Properties predicted by machine learning for materials that may not exist:

crystal  symmetry  theory  shear modulus μ [GPa]
Ta25SiS49  R3m  ML-r2SCAN meta-GGA  29.5
Sr2MnSi2O7  P-421m  ML-r2SCAN+U  39.3
RhBi2  P63/mmc  ML-r2SCAN+D4  19.2
Mg2Zr3N5  Cmmm  ML-r2SCAN meta-GGA  160